A fitted model's guesses (not simulated directly)

Within ML-r2SCAN+rVV10, MnRh$_{4}$S$_{16}$Si$_{2}$Zn$_{5}$ in Pm is found to have a hole mass of 3.3 m0.
Within ML-r2SCAN+rVV10, C$_{4}$H$_{4}$Li$_{2}$O$_{6}$ in Cc is found to have a hole mass of 8.6 m0.